Estimated by a model fitted to DFT

Formula, Case, Theory, Remark, Result
hexagonal La2O3, Hf_La-Mn_i complex, surrogate HSE06, shallow levels aren't counted, 0/-2 thermodynamic level (from VBM) 4.95 eV
zinc-blende ZnS, vacancy on the Zn sublattice and one O atom in an interstitial position side by side, surrogate HSE06, shallow levels aren't counted, thermodynamic charge transition level (0/-1) from the valence band 1.2 eV